Output of a DFT surrogate for real and hypothetical materials (not simulated directly)

| Crystal | Space group | Method | Predicted band gap [eV] |
|---|---|---|---|
| monoclinic CsHf$_2$Br$_9$ | P2/c, no. 13 | ML-r2SCAN+rVV10 | 3.45 |
| orthorhombic PdRhSi$_2$ | Pmn2$_1$, no. 31 | ML-r²SCAN | 0.00 |